| crystal | symmetry | case | method | remark | result |
|---|---|---|---|---|---|
| CaTa2O6 | Pbam | - | ML-r2SCAN meta-GGA | - | electronic permittivity 4.47 |
| Ti4N5 | P-1 | - | ML-r2SCAN meta-GGA | - | energy of formation -1.73 eV/atom |
| amorphous Al48As31B21 oxynitride with 5% N | - | - | ML-r2SCAN+rVV10 | a learned potential made the glass | density 3.34 g/cm³ |
| C16H12F2O5Mn | C2/c | - | ML-r2SCAN+rVV10 | - | hole mass 28.0 m_e |
| Y8Cu4Sn8SO | Pm | (010) face | ML-r2SCAN+rVV10 | - | surface energy 1.24 J/m2 |
| Ba3Nb2O8 | C2/m | - | ML-r2SCAN meta-GGA | - | bulk modulus 68 GPa |
| I-42d AgGaTe2(101) on P-4m2 AlGaAs2(100) [zincblende (110)], fit 3 | - | - | ML-r2SCAN+rVV10 | this method failed a lab check | work of separation 0.59 J/m² |
| ML h-BN on a Ru(11-20) electrode | - | - | ML-r2SCAN+rVV10 with HSE06 band edges | this method failed a lab check | electron barrier 2.25 eV |
| LaGe2 | I41/amd | (105) face | ML-r2SCAN meta-GGA | - | adsorption energy of S by r2SCAN -1.69 eV |
| MnAl2F6 | C2/c | - | ML-r2SCAN+U | without LO-TO splitting | top optical phonon 713 cm-1 |
| R-3 CaPtF6(01-12) grown on I-42d CuGaSe2(103) | - | - | ML-r2SCAN+rVV10 with HSE06 band edges | - | valence offset (film less substrate) -3.43 eV |
| MgPdRu2 | Fm-3m | - | ML-r2SCAN meta-GGA | - | plasma frequency 5.51 eV |
| GeSeS3 | Pbcm | S_i | ML-HSE06 hybrid DFT | further charges may be stable | transition level above valence band (+1/0) 0.28 eV |
| Mo3W | Immm | (101) face | ML-r2SCAN meta-GGA | - | work function 3.90 eV |
| Ta8Ag | I4/mmm | (114) face | ML-r2SCAN meta-GGA | - | adsorption energy of NH3 by r2SCAN -1.17 eV |
| Pd8ZnAg2 | C2/m | (51-1) face | ML-RPBE | - | adsorption energy of H by RPBE -0.44 eV |